Estimates, from a fitted model

# ML-estimated band gap [electron volts]; ML-estimated shear modulus G [GPa]; ML-estimated hardness [GPa]; ML-estimated formation enthalpy [eV atom⁻¹]
BiI0.59N0.41O is 1.85 21.9 1.83 -0.83
KBiMn2S6 is 1.12 18.5 2.05 -0.74
As2 Be1 Sn1 is 1.20 43.4 6.0 -0.19
Ag1 Cl4 O12 Sc1 is 3.73 11.0 1.73 -0.48
CsCl0.95F0.05 is 8.11 9.0 0.222 -2.32
Pr2ZnO4 (space group Fd-3m) is 3.85 54 7.2 -3.13
Co3 Fe4 Nd1 O12 (space group Im-3, no. 204) is 1.22 90 11.4 -1.84
KSmSe2 is 2.95 23.5 1.55 -1.99
Ga0.73Sb1.27Se0.03 is 0.64 27.1 3.33 -0.19
Na2 O3 Ta1 is 1.38 62 5.7 -2.58
Ti0.86Mg0.14O2 is 3.14 82 9.1 -3.25
Li7N2Br0.7Cl0.3 is 2.74 31.6 3.60 -0.75
Ce0.01La0.99I3 is 3.26 12.2 0.81 -1.77
Co0.8Mg0.2CO2 is 3.11 33.7 5.4 -1.31
CsY0.96Sm0.04Se2 is 3.08 23.0 1.71 -2.01
Mg0.64Mn0.36SiN2 (space group Pna21) is 4.12 99 15.0 -1.27
BiI0.41Br0.59O (space group P4/nmm, no. 129) is 1.88 21.6 1.37 -1.11
Al0.96ZnGa0.04F4 is 6.45 36.6 4.61 -3.20
ScMoO4 is 1.41 73 9.0 -2.81
Ga1.6Cu0.16S2.84 is 2.59 23.5 3.41 -0.88
K2WTe6 is 1.02 8.1 0.99 -0.44
Cs1 O4 Pb1 V1 is 3.14 14.4 2.24 -2.12
Fe1 Mn1 O6 Pb1 Rb1 is 1.36 37.7 6.2 -1.60
Na1.94Li0.06GeO3 is 4.85 26.8 3.27 -2.09
Fe3 Hf1 Na1 O4 is 1.40 53 6.8 -1.96
YFe0.82Cr0.18O3 is 2.00 80 9.1 -2.90
Fe1 S6 V3 is 0.51 46.5 4.22 -1.01
MgCd3H2Se4S is 2.28 12.2 1.34 -0.64
TmMoO4F is 3.74 38.6 5.00 -2.97
RbSr2Ta3O10 is 3.76 64 7.7 -3.16
FeCu2Si0.01Ge0.99Se4 is 1.38 24.6 2.85 -0.32
Al1 Br1 Ca3 S4 is 4.11 25.2 2.70 -2.12